Learned estimates of DFT results (not calculations).

ML-r2SCAN+rVV10 with HSE06 band edges run on Fm-3m CaF2(110) on P4/mmm Ca3BN3(110) finished: VBO (CaF₂ relative to Ca₃BN₃) = -6.3 eV
ML-r²SCAN run on (01-11)-oriented MnNi₂Pd₃ surface (space group P-3m1, no. 164) finished: adsorption energy E_ads of O at the r2SCAN level = -0.1 eV
ML-r²SCAN run on V₁₃Ge₃Se₈S₆ (space group P6₃/mmc, no. 194) finished: bulk modulus K = 76 GPa
ML-r²SCAN run on Ti on BP(001) finished: interfacial energy = -0.5 J m-2
ML-HSE06 run on Sr3Fe3TaSi2O14 (space group P321) finished: high-frequency relative permittivity = 3.5
ML-HSE06 run on (101)-oriented CsSrVO₄ surface (space group Pnma, no. 62), from the bulk band edges finished: IP = 6.3 eV
ML-r²SCAN run on LaSi2 on GaAs(001) finished: interfacial energy = -0.3 J m-2
an ML model of a dielectric-dependent hybrid + SOC run on interface of β-AlGaO₃ with β-AlIn₀.₂₅Ga₀.₇₅O₃, coherently strained to (−201)-oriented β-Al₁.₂₅In₀.₂₅Ga₀.₅O₃ (remark: this method failed a lab check) finished: VBO (β-AlGaO₃ relative to β-AlIn₀.₂₅Ga₀.₇₅O₃) = -0.2 eV
ML-r2SCAN with HSE06 band edges run on AlN(000-1) with a Ti₃Ga overlayer (remark: this method failed a lab check) finished: ΦBn = 0.6 eV
ML-r²SCAN run on ZnS(110) with a Be₅Au overlayer finished: interfacial energy = 0.6 J m-2
ML-HSE06 run on WUO6 (space group R-3) finished: high-frequency relative permittivity = 5.4
ML-r²SCAN run on (100)-oriented ordered CsGa₀.₅Al₀.₅Te₂ surface (space group I-4, no. 82) finished: γ_surf = 0.2 J m-2
ML-r2SCAN+rVV10 run on Gd₂YH₃O₃ (space group Imm2, no. 44) finished: bulk modulus K = 128 GPa
ML-r²SCAN run on PbP₆N₁₂H₄ (space group Fmm2, no. 42) finished: r2SCAN electronic dielectric constant = 4.1
ML-r²SCAN run on La6CuAgBr6 (space group P3m1) finished: E_f = -1.4 eV atom⁻¹
ML-r2SCAN+U run on FeZnCoO₅ (space group P2₁/c, no. 14) finished: estimated bandgap = 0.6 eV